- NbPd3 (space group Pmmn), (021) facet: an ML model of the study of adsorption in HSE06+D4 (starting from r2SCAN's structures) adsorption energy of sulfur from HSE06 with the D4 dispersion correction -2.44 eV
- Na5Y8In5Si8O34 (space group R-3c): ML-DFT (r2SCAN) effective hole mass 6.8 mₑ
- TiNb8ZnGe3O26 (space group P21): ML-r2SCAN+rVV10 effective hole mass 7.3 mₑ
- SrOsTeO6 (space group P-31c): ML-DFT (r2SCAN) effective hole mass 3.3 mₑ
- ZnP2N4 (space group I-42d): ML-hybrid DFT (HSE06) predicted band gap 5.00 eV
- a-Si0.57Sr0.43O0.87N0.47: ML-r2SCAN+rVV10 (remark: a learned potential made the glass) Young's modulus (Y) 85 GPa
- Ba2InTlS5 (space group P-1): ML-r2SCAN+rVV10 bulk modulus B0 39.5 GPa
- interface of ZnCdSe (Zn fraction 0.5) with InAlAs (In fraction 0.25), (110) orientation, at the in-plane lattice constant of GaAs: ML-HSE06+SOC (remark: this method failed a lab check) electron barrier from the first layer into the second layer 0.50 eV
- fcc palladium(111) deposited on rhombohedral arsenic(0001): ML-r2SCAN+rVV10 (remark: this method failed a lab check) work of separation per unit area 2.27 J/m^2
- a-Se69Si28S3: ML-r2SCAN with HSE06's shift (remark: a learned potential made the glass; this method failed a lab check) predicted Tauc band gap 2.36 eV
- Ho2SeS2 (space group C2/c): ML-DFT (r2SCAN) (remark: without LO-TO splitting) highest Γ-point phonon frequency 302 cm^-1
- C7H9FN2O2 (space group P-1): ML-r2SCAN+rVV10 bulk modulus B0 15.0 GPa
- interface of gallium arsenide with AlGaAs (Al fraction 0.625), (001) orientation, at the in-plane lattice constant of AlP0.8125Sb0.1875: ML-HSE06+SOC (remark: this method failed a lab check) electron barrier from the first layer into the second layer 0.13 eV
- Ni3Mo/a-Al2O3 interface, with 2 interfacial O atoms per nm²: ML-DFT (r2SCAN) (remark: a learned potential made the glass; this method failed a lab check) eWF 4.71 eV
- YIr4Rh8 (space group I4/mmm): ML-DFT (r2SCAN) predicted band gap 0.00 eV
- Nb3Au/diamond(111) stack: ML-r2SCAN with HSE06 band edges (remark: this method failed a lab check) Schottky barrier Φn 3.96 eV